Neural-network predictions:

formula; symmetry; case; method; remark; result
Li₄Ca₈Tl₂V₄O₂₁; #1; -; ML-DFT-r2SCAN; -; static dielectric constant ε0 15.0
amorphous Al₀.₄₅Hf₀.₃₃K₀.₁₆B₀.₀₆O₀.₉₁₆N₀.₃₉₃; -; -; ML-r2SCAN with HSE06's shift; "a learned potential made the glass; this method failed a lab check"; estimated Tauc gap energy ET 4.09 eV
AlAs/GaP₀.₂₅As₀.₇₅ grown on GaAs(110); -; -; ML-HSE06 with spin–orbit coupling; this method failed a lab check; band offset CBM(GaAs₀.₇₅P₀.₂₅) − CBM(AlAs) 0.00 eV
Mg₂₄PdZn₄Ni₃O₃₂; #139; -; ML-r2SCAN+U; -; shear elastic modulus 119 GPa
intermetallic In₈Cu₃Rh₁₂Au; #143; In vacancy (V_In) diffusion, path: the easiest; ML-r2SCAN on a learned potential's paths; -; activation energy for migration 1.32 eV
La₇Fe₈Co₇Cu₇P₁₅ (021) surface; #38; -; an ML model of the study of adsorption in HSE06+D4 (starting from r2SCAN's structures); -; H₂O adsorption energy (HSE06+D4) -0.97 eV
amorphous 48.3Al₂O₃–21.2Ta₂O₅–30.5SrO (mol%); -; -; ML-r2SCAN+rVV10; a learned potential made the glass; E 101 GPa
single-layer WSSe (S side down) on a Zn (0001) electrode; -; -; ML-r2SCAN+rVV10; -; Wad (unrelaxed) 0.45 J m⁻²
AgAsF₆; #148; As on the Ag site; ML-r2SCAN with HSE06 band edges; further charges may be stable; ε(-/0) − Ev 3.70 eV
Te; #152; Ni on a lattice site; ML-r2SCAN+rVV10 with HSE06 band edges; further charges may be stable; ε(-/0) − Ev 0.17 eV
Na (110) on a zinc blende-type SiC (110) substrate; -; -; ML-r2SCAN+rVV10 with HSE06 band edges; -; ΦBn 0.48 eV
SiS₃ (011) surface; #51; -; ML-RPBE; -; energy of nitrogen adsorption with the revised Perdew–Burke–Ernzerhof (RPBE) functional 2.08 eV
amorphous 70.3SiO₂–8.1Al₂O₃–11.9TiO₂–9.7CaO (mol%); -; -; ML-r2SCAN with HSE06's shift; "a learned potential made the glass; this method failed a lab check"; estimated Tauc gap energy ET 4.74 eV
nickel palladium antimonide (Ni₂Pd₅Sb); #139; -; ML-DFT-r2SCAN; -; bare plasma frequency ωpl 3.30 eV
Ag₂CdGeTe₃S; #8; -; ML-DFT-HSE06; -; estimated energy band gap 0.78 eV
amorphous As₃₈In₂₅Se₃₇; -; -; ML-r2SCAN with HSE06's shift; "a learned potential made the glass; this method failed a lab check"; estimated Tauc gap energy ET 0.98 eV
copper manganese oxide (CuMn₃O₇); #148; at T = 300 K; ML-r2SCAN+U; -; isotopically pure lattice thermal conductivity 22.6 W/(m·K)
film of cubic FeRh (100) on cubic InP (110); -; -; ML-r2SCAN+rVV10 with HSE06 band edges; this method failed a lab check; ΦBn 0.41 eV
intermetallic W₄Au₅ (110) surface; #139; -; ML-DFT-r2SCAN; -; work function φ 4.98 eV
film of SnTc on a-ZrO₂; -; -; ML-DFT-r2SCAN; "a learned potential made the glass; this method failed a lab check"; effective work function 4.29 eV
Hf₃C₂N (101̄2) surface; #164; -; ML-DFT-r2SCAN; -; work function φ 3.02 eV
RbTaTlBiO₅; #7; -; ML-DFT-HSE06; -; high-frequency dielectric constant 4.13
MoRh6Pd; P4/mmm; (110) surface; ML-DFT-PBEsol; -; work function φ 4.74 eV
Ga₀.₅In₀.₅As/Al₀.₇₅In₀.₂₅P grown on Si₀.₉₃₇₅Ge₀.₀₆₂₅(001); -; -; ML-HSE06 with spin–orbit coupling; this method failed a lab check; band offset CBM(In₀.₂₅Al₀.₇₅P) − CBM(In₀.₅Ga₀.₅As) 0.17 eV
lanthanum calcium oxide (La₁₀Ca₆O₂₁); #46; -; ML-r2SCAN+U; -; estimated energy band gap 3.48 eV
Ga₀.₄₃₇₅Al₀.₅₆₂₅N/Ga₀.₈₇₅In₀.₁₂₅N grown on ZnO(0001); -; -; ML-HSE06 with spin–orbit coupling; this method failed a lab check; band offset VBM(Al₀.₅₆₂₅Ga₀.₄₃₇₅N) − VBM(In₀.₁₂₅Ga₀.₈₇₅N) -0.37 eV
amorphous Co₈₀C₆B₇P₇; -; -; ML-DFT-r2SCAN; a learned potential made the glass; dens. 8.27 g/cm³
film of rock-salt NdTe (100) on tetragonal Bi₂O₂Se (101); -; -; ML-r2SCAN+rVV10 with HSE06 band edges; "this method failed a lab check; 4f levels left out"; ΦBn -0.82 eV
amorphous Si76Mg24 oxide; -; -; ML-DFT-r2SCAN; a learned potential made the glass; form. energy -2.91 eV atom⁻¹
NH₄NaLi₂(TeO₄)₂; #5; -; ML-DFT-r2SCAN; -; formation enthalpy -1.28 eV atom⁻¹
ZnFeON; #29; -; ML-DFT-r2SCAN; -; static dielectric constant ε0 13.5
Ca4LaPTe4; P21; -; ML-r2SCAN+rVV10; -; estimated energy band gap 1.41 eV